Output of a DFT surrogate for materials that may not exist (not first-principles results):

Compound	Space group	Method	Result
La2USe5	Pnma	ML-r2SCAN shifted to the HSE06 gap	photon energy at which the direct absorption coefficient reaches 10 μm⁻¹ 2.52 eV
Sr3InBiMoWO12	P212121	ML-r²SCAN	estimated logarithmic volume derivative of the minimum direct bandgap 3.04 eV
CoHf2Te4	C2/m	ML-r²SCAN	transport spin polarization 12 %
VCoRuRh	Pmmm	ML-r²SCAN	absorptive part of the interband relative permittivity at 3 eV 25.7